{"formula": "Ti5Ge3 on AlGaN2(0001)", "xc": "ML-r²SCAN with HSE06 band edges", "remark": "this method failed a lab check", "Schottky barrier height for electrons [eV]": 0.85}
{"formula": "Rb3Cr2Cl9", "sg": "P63/mmc", "xc": "ML-r²SCAN+U+rVV10 and HSE06", "static dielectric constant ε0": 5.61}
{"formula": "PbZr3O8", "sg": "I-43m", "xc": "ML-DFT-HSE06", "estimated bandgap [eV]": 3.53}
{"formula": "BaSr8Cr3Mo2O20", "sg": "P-1", "xc": "ML-r²SCAN+U and HSE06", "ion-clamped dielectric constant": 4.88}